Neural-network predictions for possibly hypothetical materials

Ag2NiO2 [Immm] was studied in ML-hybrid DFT (HSE06), where its estimated Eg equals 0.69 eV.